Estimated by a model fitted to DFT

Within estimated HSE06, the Lu_Hf-W_Hf pair in HfO2 (Pca21) is found to have a binding energy with the Fermi level at mid-gap of 0.42 eV.
Re migration by the interstitial mechanism in SiC (P63mc) (4H, charge +2) was studied in surrogate r2SCAN, where its energy barrier for diffusion (excluding formation) equals 2.48 eV.
Within surrogate HSE06, Y on Ga's site next to Y on Ga's site in wurtzite GaN is found to have an energy lowering upon pairing, Y_Ga(0) + Y_Ga(0) → Y_Ga–Y_Ga(0) of -0.11 eV.
Within estimated HSE06, a single Nb atom replacing Al adjacent to Zr substituting for Al in wurtzite AlN is found to have a binding energy when E_F lies at mid-gap of -0.46 eV.